ML-r2SCAN meta-GGA predicts that Y6MnZn12Ni4Rh2 in Cmcm has a σ_abs/V for a small spherical nanoparticle in water at λ = 400–700 nm of 18 μm²/μm³.